Values estimated by a neural network for materials that may not exist (not first-principles results):

Q: What does ML-HSE06+D3 give for As23Te2S24Br23 in P1?
A: The predicted band gap is 1.63 eV.

Task: estimate the ML-hybrid DFT (HSE06) result for PbPdO3 in Pnma.
Answer: predicted band gap 0.95 eV